a-Si0.81Y0.19O0.894N0.674 by ML-r²SCAN+rVV10 (remark: a learned potential made the glass) -> density 3.26 g/cm³
V-phase Nb4Ni4Si7 (001) surface by ML-r2SCAN -> surface energy 2.16 J/m2
LiCoVH6 (P4_2nm), evaluated at temperature T = 300 K by ML-r²SCAN+U -> isotopically pure lattice thermal conductivity 11.4 W/(m K)
GeTiO4 (C2/c) by ML-HSE06 -> predicted band gap 4.79 eV
amorphous SiO2/HfO2 with a mixed-oxide dipole layer (75% Gd, 25% Ce) by ML-r2SCAN (remark: a learned potential made the glass; this method failed a lab check; the HfO2 is largely crystalline) -> threshold shift -0.478 V
interface of BaTiO3 with LaAl0.25Lu0.75O3, strained to LaInO3 (001) by an ML model of a dielectric-dependent hybrid with spin–orbit coupling (remark: this method failed a lab check) -> electron barrier from the first layer into the second 3.45 eV
BaNi(ZrO3)2 (Pmm2) by ML-r²SCAN+U -> bulk modulus 157 GPa
ScIn5O4 (P-3m1) by ML-HSE06 -> predicted band gap 0.00 eV
GeTe (100) surface (P2_13) by ML-r2SCAN -> ionization energy 4.77 eV
a-Si0.57La0.43O0.819N0.644 by ML-r²SCAN+rVV10 (remark: a learned potential made the glass) -> formation energy -2.49 eV/atom
CsMgP (P4/nmm), Mg on Cs's site, in the growth that favours it most by ML-r²SCAN with HSE06 band edges (remark: further charges may be stable) -> formation energy with Fermi level in mid gap 1.32 eV
Ir2PO5 (P2_1/c) by ML-r²SCAN+rVV10 -> energy of formation -1.32 eV/atom
GeP2 (Pbam), S at the P position (S_P) by ML-HSE06 (remark: further charges may be stable) -> transition level above valence band (0/-1) 1.51 eV
MnTe bilayer by ML-r²SCAN+rVV10 (remark: this method failed a lab check) -> work of separation 0.318 J/m²
Cu (100) (Fm-3m)/OsAs2 (101) (Pnnm) Schottky contact by ML-r²SCAN+rVV10 with HSE06 band edges (remark: this method failed a lab check) -> electron barrier 0.74 eV
amorphous 88.9SiO2-8.3P2O5-2.8B2O3 (mol%) by ML-r²SCAN+rVV10 (remark: a learned potential made the glass) -> density 2.25 g/cm³
LiCuIn4 (P321) by ML-r2SCAN -> predicted band gap 0.00 eV
amorphous 17.6Al2O3-31.8SiO2-25.9GeO2-24.7TiO2 (mol%) by ML-r²SCAN+rVV10 (remark: a learned potential made the glass) -> density 3.13 g/cm³
TiW (Pmma), W/Ti site exchange, charge: 0 by ML-r2SCAN -> energy to exchange two nearby atoms 0.28 eV
film of TiSe2 (0001) (P-3m1) on PbTe (110) (Fm-3m), lattice match 2 by ML-r²SCAN+rVV10 (remark: this method failed a lab check) -> work of separation 0.30 J/m²
Sn (100) on an AlPO4 (10−12) (berlinite type) substrate by ML-r²SCAN+rVV10 (remark: this method failed a lab check) -> work of separation 0.28 J/m²
Cu(001) on TiO2(101) (anatase structure) by ML-r²SCAN+rVV10 with HSE06 band edges -> electron barrier 0.13 eV
SnAs4Te7 (Pa-3) by ML-HSE06 -> predicted band gap 0.54 eV
Y2Rh3Al9 (Cmcm) by ML-r2SCAN -> predicted band gap 0.00 eV
CsLiSeO3·2H2O (Cm) by ML-r2SCAN -> hole mass 4.9 m_e
Ba5Na4Al2O16 (Cm) by ML-r2SCAN -> hole mass 6.8 m_e
TiCoAs (331) surface (F-43m), from the bulk band edges by ML-r2SCAN -> ionization energy 4.49 eV
ZnV2O6 (001) surface (C2/m) by ML-r2SCAN -> ionization energy 7.42 eV
K2Te (Fm-3m), Br on Te's site by ML-DD-RSH-CAM (remark: further charges may be stable) -> transition level above valence band (+1/0) 3.80 eV
Ba2Li2LaYF12 (P21) by ML-r²SCAN+U -> predicted band gap 7.15 eV
amorphous SiO2/HfO2 with an oxide layer of 50% Bi and 50% Sc, at 3.6×10¹⁴ cations/cm² by ML-r2SCAN (remark: a learned potential made the glass; this method failed a lab check; the HfO2 is largely crystalline) -> threshold shift -0.457 V
Cu4V3O8 (R3) by ML-r²SCAN+U and HSE06 -> electronic permittivity 7.79